ML-r2SCAN predicts that NiCo2O4 (C2/m) has an unscreened plasma frequency of 1.68 eV.

ML-r2SCAN predicts that intermetallic YPb3 (Pm-3m) has an unscreened plasma frequency of 6.94 eV.

ML-r2SCAN predicts that V4ZnCrN2 (P-6m2) has an unscreened plasma frequency of 2.16 eV.

ML-r2SCAN gives zirconium iridium tin germanide (Zr2Ir4Sn3Ge) (P-4m2) an unscreened plasma frequency of 3.29 eV.